Estimates for ideal, clean interfaces

Within surrogate r2SCAN+rVV10, an orthorhombic HfSi2(021)/rhombohedral PdCoO2(01-12) stack is found to have a work of separation of 2.42 J/m².

P63/mmc Ti2GaC(0001) on P4/mbm Ta3B2(100) was studied in surrogate r2SCAN+rVV10, where its work of separation equals 4.55 J/m².

Cu3Au(111) on HfN(110) (rock salt structure) was studied in surrogate r2SCAN+rVV10 (remark: this method has passed no lab check, and failed one on pairs that react), where its work of separation equals 3.07 J/m².

Within surrogate r2SCAN+rVV10, a hexagonal CoSn(10-10)/trigonal Sc2C(01-11) stack is found to have a work of separation of 2.67 J/m².

Within surrogate r2SCAN+rVV10, a tetragonal TaAs(103)/orthorhombic Na2PtO2(011) stack (remark: this method failed a lab check: work of separation) is found to have a work of separation of 0.58 J/m².

a cubic Ag(111)/orthorhombic Sr3P4(010) stack was studied in surrogate r2SCAN+rVV10 (remark: this method failed a lab check: work of separation), where its work of separation equals 0.99 J/m².

Within surrogate r2SCAN+rVV10, a hexagonal ScB2(10-11)/cubic YAg(110) stack is found to have a work of separation of 2.49 J/m².

a cubic Nb3Ge(110)/cubic CdTe(110) stack was studied in surrogate r2SCAN+rVV10 (remark: this method failed a lab check: work of separation), where its work of separation equals 1.94 J/m².

a tetragonal Mo2N(101)/tetragonal ZrAl3(001) stack was studied in surrogate r2SCAN+rVV10, where its work of separation equals 4.14 J/m².

Within surrogate r2SCAN+rVV10, Pmn21 WTe2(001) on Cmcm V2B3(111) is found to have a work of separation of 0.8 J/m².

a cubic Cs2TeBr6(111)/trigonal AgScSe2(10-10) stack was studied in surrogate r2SCAN+rVV10, where its work of separation equals 0.29 J/m².

Pd(001) on HfO2(110) (polar orthorhombic hafnia structure) was studied in surrogate r2SCAN+rVV10 (remark: this method failed a lab check: a work of adhesion's change between two substrates), where its work of separation equals 1.62 J/m².

an orthorhombic MgNb2O6(100)/rhombohedral RbLuO2(0001) stack was studied in surrogate r2SCAN+rVV10, where its work of separation equals 0.91 J/m².

Within surrogate r2SCAN+rVV10, a cubic SrHg(110)/orthorhombic Rb2PtS2(011) stack (remark: this method failed a lab check: work of separation) is found to have a work of separation of 0.48 J/m².

a tetragonal MoO2(101)/hexagonal RhTe(10-10) stack was studied in surrogate r2SCAN+rVV10, where its work of separation equals 0.87 J/m².

a tetragonal CoSn2(101)/hexagonal WC(10-10) stack was studied in surrogate r2SCAN+rVV10, where its work of separation equals 2.42 J/m².

an orthorhombic YCuS2(100)/rhombohedral Ca2AsI(10-14) stack was studied in surrogate r2SCAN+rVV10, where its work of separation equals 0.49 J/m².

P6222 TaGe2(0001) on P-3m1 Li2CeP2(0001) was studied in surrogate r2SCAN+rVV10 (remark: this method failed a lab check: work of separation), where its work of separation equals 1.12 J/m².

Within surrogate r2SCAN+rVV10, P63/mmc Os(0001) on Fd-3m HfMo2(110) is found to have a work of separation of 5.56 J/m².

P4/mbm V3B2(201) on F-43m Li2AgSb(110) was studied in surrogate r2SCAN+rVV10 (remark: this method failed a lab check: work of separation), where its work of separation equals 2.13 J/m².

Within surrogate r2SCAN+rVV10, Pm-3m KMgF3(100) on Amm2 KNbO3(010) is found to have a work of separation of 0.81 J/m².

a tetragonal NdSF(001)/cubic PbTe(100) stack was studied in surrogate r2SCAN+rVV10, where its work of separation equals 0.43 J/m².

Within surrogate r2SCAN+rVV10, a cubic HfC(100)/tetragonal Ba4Sb2O(001) stack (remark: this method failed a lab check: work of separation) is found to have a work of separation of 0.67 J/m².

a cubic ScSb(100)/cubic NbN(100) stack was studied in surrogate r2SCAN+rVV10, where its work of separation equals 1.21 J/m².

Within surrogate r2SCAN+rVV10, a cubic Ir(111)/orthorhombic BaSiO3(001) stack (remark: this method failed a lab check: work of separation) is found to have a work of separation of 1.09 J/m².

a cubic SrMg(100)/cubic CoAl(100) stack was studied in surrogate r2SCAN+rVV10, where its work of separation equals 3.21 J/m².

Within surrogate r2SCAN+rVV10, the CuPd(110)–Si-ended La2SiO5(010) interface (remark: this method failed a lab check: a work of adhesion's change between two substrates) is found to have a work of separation of 0.97 J/m².

Within surrogate r2SCAN+rVV10, a tetragonal Sr2Nb5O9(001)/rhombohedral Ba2PCl(10-14) stack (remark: this method failed a lab check: work of separation) is found to have a work of separation of 0.91 J/m².

P6/mmm LaCu2(10-11) on Fm-3m Ni(110) was studied in surrogate r2SCAN+rVV10, where its work of separation equals 3.48 J/m².

Within surrogate r2SCAN+rVV10, an orthorhombic CdP2(100)/orthorhombic LaCrO3(001) stack is found to have a work of separation of 1.09 J/m².

Within surrogate r2SCAN+rVV10, a cubic YbPd(111)/cubic Ni3Si(111) stack is found to have a work of separation of 3.23 J/m².

Within surrogate r2SCAN+rVV10, the Ca(111)–IrO2(101) interface (remark: this method has passed no lab check, and failed one on pairs that react) is found to have a work of separation of 3.94 J/m².